compound  symmetry  functional  r2SCAN E_g w/o SOC [eV]
Sn2H6MgO6  Pbca, no. 61  ML-DFT (r2SCAN)  3.34